Estimated by a model fitted to DFT

At the ML-HSE06 level, a C_O-Ag_Ga pair in monoclinic gallium sesquioxide (remark: shallow levels aren't counted) shows a (4+/2+) CTL above the VBM of 2 eV. According to surrogate HSE06, Ca on Hf's site next to a vacancy of O in HfZrO4 (Pc) (an ordered alloy) (remark: shallow levels aren't counted) has a (2-/4-) CTL above the VBM of 5.39 eV.